Machine-learning estimates, not calculations

| Formula | Theory | Remark | Work of separation [J/m^2] |
|---|---|---|---|
| Ta₅B₆(010) on a hexagonal CdS(11-20) substrate | ML-r2SCAN+rVV10 | this method failed a lab check: work of separation | 1.3 |